At the ML-r2SCAN level, crystalline AlNb on an a-ZrO2 substrate (remark: a learned potential made the glass; this method failed a lab check) shows an eWF of 3.71 eV.

At the ML-r2SCAN level, TiMn on an a-SiO2 substrate (remark: a learned potential made the glass; this method failed a lab check) shows an eWF of 3.71 eV.

At the ML-r2SCAN level, crystalline V3AlN4 on an a-ZrO2 substrate (remark: a learned potential made the glass; this method failed a lab check) shows an eWF of 3.71 eV.

According to ML-r2SCAN, Bi3Mn on an a-HfSiO4 substrate (remark: a learned potential made the glass; this method failed a lab check) has an eWF of 4.43 eV.

At the ML-r2SCAN level, W3Ir on an a-SiO2 substrate (remark: a learned potential made the glass; this method failed a lab check) shows an eWF of 4.33 eV.

At the ML-r2SCAN level, BeSr on an a-HfSiO4 substrate (remark: a learned potential made the glass; this method failed a lab check) shows an eWF of 3.64 eV.

According to ML-r2SCAN, crystalline PtW on an a-ZrO2 substrate (remark: a learned potential made the glass; this method failed a lab check) has an eWF of 4.39 eV.

At the ML-r2SCAN level, Sr3Ir on an a-HfO2 substrate, with 7 interfacial O atoms per nm² (remark: a learned potential made the glass; this method failed a lab check) shows an eWF of 3.42 eV.

According to ML-r2SCAN, Zn3V on an a-HfSiO4 substrate (remark: a learned potential made the glass; this method failed a lab check) has an eWF of 4.09 eV.

According to ML-r2SCAN, Sb3Ca on amorphous SiO2 (remark: a learned potential made the glass; this method failed a lab check) has an eWF of 3.43 eV.

At the ML-r2SCAN level, Os3Ni on an a-HfO2 substrate (remark: a learned potential made the glass; this method failed a lab check) shows an eWF of 4.39 eV.

At the ML-r2SCAN level, AgMo on an a-ZrO2 substrate (remark: a learned potential made the glass; this method failed a lab check) shows an eWF of 3.94 eV.

At the ML-r2SCAN level, CoLu on amorphous Al2O3 (remark: a learned potential made the glass; this method failed a lab check) shows an eWF of 3.36 eV.

According to ML-r2SCAN, SbZr on amorphous ZrO2 (remark: a learned potential made the glass; this method failed a lab check) has an eWF of 3.81 eV.

According to ML-r2SCAN, WMo on an a-HfO2 substrate (remark: a learned potential made the glass; this method failed a lab check) has an eWF of 3.85 eV.

According to ML-r2SCAN, crystalline NbTlN2 on amorphous HfO2 (remark: a learned potential made the glass; this method failed a lab check) has an eWF of 4.11 eV.

At the ML-r2SCAN level, crystalline TaVC2 on an a-ZrO2 substrate (remark: a learned potential made the glass; this method failed a lab check) shows an eWF of 4.11 eV.

At the ML-r2SCAN level, crystalline Bi3WN4 on an a-HfO2 substrate, with 2 interfacial O atoms per nm² (remark: a learned potential made the glass; this method failed a lab check) shows an eWF of 4.38 eV.

At the ML-r2SCAN level, SbRu on amorphous SiO2 (remark: a learned potential made the glass; this method failed a lab check) shows an eWF of 4.45 eV.

At the ML-r2SCAN level, Ga3Ru on an a-HfO2 substrate (remark: a learned potential made the glass; this method failed a lab check) shows an eWF of 3.77 eV.

At the ML-r2SCAN level, Os3Ru on amorphous ZrO2 with 2 O/nm² between them (remark: a learned potential made the glass; this method failed a lab check) shows an eWF of 4.67 eV.

At the ML-r2SCAN level, crystalline Nb3CuN4 on an a-ZrO2 substrate, with 4.5 interfacial O atoms per nm² (remark: a learned potential made the glass; this method failed a lab check) shows an eWF of 4.73 eV.

According to ML-r2SCAN, largely disordered Lu on amorphous HfO2 with 2 O/nm² between them (remark: a learned potential made the glass; this method failed a lab check) has an eWF of 3.39 eV.

According to ML-r2SCAN, crystalline MoTa on an a-Al2O3 substrate (remark: a learned potential made the glass; this method failed a lab check) has an eWF of 4.15 eV.